Surrogate-model predictions

WB (110)–Ce (111) interface by ML-predicted r2SCAN+rVV10 (remark: this method has passed no lab check, and failed one on pairs that react) -> W_sep 3.4 J m⁻²
α2-Ti3Al (10-10) covered by tetragonal TaO2 (110) by ML-predicted r2SCAN+rVV10 -> W_sep 3.6 J m⁻²
B2 TbMg (111) covered by L12 VIr3 (100) by ML-predicted r2SCAN+rVV10 -> W_sep 4.2 J m⁻²
cubic ScPt3 (100) covered by hexagonal Mo2GaC (0001) by ML-predicted r2SCAN+rVV10 -> W_sep 5.1 J m⁻²
cubic Fe (110) covered by cubic YMg (100) by ML-predicted r2SCAN+rVV10 -> W_sep 3.2 J m⁻²
R-3m Pt2Te3(0001) on P-3m1 La2O3(0001) by ML-predicted r2SCAN+rVV10 (remark: this method failed a lab check: work of separation) -> W_sep 0.5 J m⁻²
half-Heusler LiZnN (110) covered by trigonal Co2AlSi2 (01-11) by ML-predicted r2SCAN+rVV10 (remark: this method failed a lab check: work of separation) -> W_sep 2 J m⁻²
cubic LiCl (100) covered by orthorhombic SiS2 (010) by ML-predicted r2SCAN+rVV10 -> W_sep 0.2 J m⁻²